Estimates for ideal, clean interfaces

According to ML-r2SCAN+rVV10, Fm-3m ZrB12(110) on P63mc MgTe(11-20) (remark: this method failed a lab check: work of separation) has a work of separation of 1.24 J/m².